Machine-learning estimates, not calculations

- zinc-blende ZnS, chromium atom at an interstitial site beside a missing zinc atom: ML-estimated HSE06 (remark: shallow levels aren't counted) location of ε(+2/0) above the valence band edge 0.13 eV